Surrogate-model predictions

Q: What does ML-predicted r²SCAN+rVV10 give for the KLaS2(0001)/WS2(0001) interface?
A: The separation work is 0.3 J/m2.

Q: What does ML-predicted r²SCAN+rVV10 give for the YB2(10-10)/Dy2O2Te(101) interface (remark: this method failed a lab check: work of separation)?
A: The separation work is 2.3 J/m2.